tetragonal Cs₂SrEuSb₂ (space group #115) by ML-r2SCAN+rVV10 shifted to the HSE06 gap → long-wavelength refractive index 2.27
tetragonal Er₂Re₃In₁₀ (space group #127) by ML-r2SCAN → Im ε_inter at ħω = 2 eV 21.6
P4/nmm InBi(102) on I41/amd HfSiO4(110), fit 2 by ML-r2SCAN+rVV10 → interface dipole barrier -0.24 eV
cubic LaZn₂In (space group #225) by ML-r2SCAN → ε1 at 633 nm -15.0